A machine-learned model estimated all of the following values to approximate the stated functional; they are not calculations or measurements. Some random noise has been added.

Going by surrogate HSE, the E_bind (energy cost of separating the pair) for neutral pair from neutral constituents for a Sc interstitial defect neighboring a Sb substitutional on O (Scᵢ–Sb_O) in rhombohedral perovskite lanthanum aluminate should be 4.40 eV.
For a complex of Ru replacing Ge and interstitial Hf (Ru_Ge–Hf_i) in zincblende Si0.5Ge0.5 (alloy with ordered site occupancy), we find the surrogate HSE binding energy (positive if they attract) (between neutral defects) to be 1.84 eV.
Surrogate r²SCAN puts the solute segregation energy (energy with the dopant at its preferred interface site less that with it in the semiconductor) for magnesium on a host lattice site at the Si(110) face beneath a layer of Zr3Au (relaxed from COD 1510331) (remark: an idealized interface) at -2.95 eV.
For V(110) on LaAlO3(11-20) with boron at a dose of 3.7e14 cm^-2 between them (remark: this method failed a lab check: a work of adhesion's change between two substrates), surrogate r2SCAN+rVV10 gives the relaxed work of separation as about 2.3 J/m^2.
At the surrogate r2SCAN+rVV10 level, the separation energy per unit area (after relaxation, impurity kept on the side that minimizes the energy) for Sr(111) on TaN-ended Ta2N(-12-11) with silicon at 0.71 monolayer coverage trapped beneath the film (remark: this method has passed no lab check, and failed one on pairs that react) is 2.3 J/m^2.
Within the surrogate r²SCAN approximation, the dopant segregation energy (best interface site relative to the semiconductor interior, negative if the interface is preferred) for an interstitial chlorine atom at the interface of Ta2AlC on Si(001) (remark: an idealized interface) takes the value about -3.3 eV.
In surrogate r²SCAN, the segregation energy (dopant energy at the best interface site minus that inside the semiconductor) associated with the Al/SiGe(001) heterointerface hosting the tellurium-on-Si substitution (remark: an idealized interface) is -1.83 eV.
For Na in an interstitial position next to In on a lattice site in Ge (germanium), the pair binding energy (energy cost of separating the pair) for neutral pair from neutral constituents at the surrogate HSE level of theory is 1.4 eV.
Using surrogate r²SCAN, we find that the segregation energy (negative when the best interface site is more stable than a site inside the semiconductor) for tantalum at an interstitial site at the boundary between Ge(001) and a film of ScGe (remark: an idealized interface) is about -2.2 eV.
What does surrogate r2SCAN+rVV10 give for the impurity-modified work of separation of the Sn(100)/Ti-ended Ti5Si3(0001) interface with boron at 2.8 atoms per nm² (remark: this method has passed no lab check, and failed one on pairs that react)? 2.2 J/m^2.
Modelling the Oᵢ-Hfᵢ complex in A-La₂O₃ with surrogate HSE, one finds that the pair binding energy (neutral pair from neutral constituents, isolated defects minus complex) is 4.49 eV.
Property: dopant segregation energy (best interface site relative to the semiconductor interior, negative if the interface is preferred); system: the tin-on-Ge substitution where Mo3Si meets Ge(110) (remark: an idealized interface); surrogate r²SCAN value: -0.19 eV.
The value we adopt for the surrogate HSE binding energy (positive if they attract) (between neutral defects) of a sulfur–copper defect pair (S_N–Cu_i) in zincblende boron nitride is 1.03 eV.
Modelling the Se–Ni complex (Se_P–Ni_i) in ZB indium(III) phosphide with surrogate HSE, one finds that the binding energy (positive if they attract) (between neutral defects) is 0.29 eV.
